Properties predicted by machine learning for possibly hypothetical materials.

When a (111)-oriented Zn6MnNd2 surface [Fm-3m] is calculated with ML-r2SCAN, the electron work function is 3.47 eV. We ran ML-r2SCAN on Ga5SrN6 [C2/m] and found that its free-carrier plasma frequency is 1.60 eV. We ran ML-r2SCAN on Tm3Ta2N6 [I4/mmm] and found that its intrinsic resistivity at 300 K is 46.4 μΩ-cm. When V3ErBa2O11 [P2_1/c] is calculated with ML-r2SCAN, the formation energy per atom is -3.14 eV per atom. We ran ML-r²SCAN+rVV10 on a neutral scandium-site vacancy in In3Sc2YTe6 [R-3m] (in the scandium-rich limit) and found that its formation enthalpy is 2.91 eV. We ran ML-r2SCAN on crystalline ScWN2 in contact with a-Al2O3 (remark: a learned potential made the glass; this method failed a lab check) and found that its gate electrode EWF is 4.15 eV. When CdTiO3 (cadmium titanate) [R-3] is calculated with ML-HSE06, the static dielectric constant ε0 is 20.6. We ran ML-HSE06+SOC on InAs0.5P0.5/AlAs0.4375Sb0.5625 on InP(001) (remark: this method failed a lab check) and found that its VBM of InAs0.5P0.5 relative to AlAs0.4375Sb0.5625 is -0.19 eV. We ran ML-r²SCAN with HSE06's shift on amorphous lanthanum hafnium oxynitride (Hf/(La+Hf) = 0.14, N/(N+O) = 0.77) (remark: a learned potential made the glass; this method failed a lab check) and found that its estimated Tauc gap is 2.55 eV. We ran ML-r²SCAN+rVV10 with HSE06 band edges on Tl(0001) deposited on layered boron nitride-structured BN(0001) and found that its n-SBH is 2.32 eV. When Pt2Sr3O6 [R-3c] is calculated with ML-r²SCAN+U (remark: without LO-TO splitting), the highest phonon wavenumber at q = 0 (without LO–TO splitting) is 616 cm⁻¹. When MgLa8Si2 [C2/m] is calculated with ML-r2SCAN, the bulk modulus B is 35.0 GPa.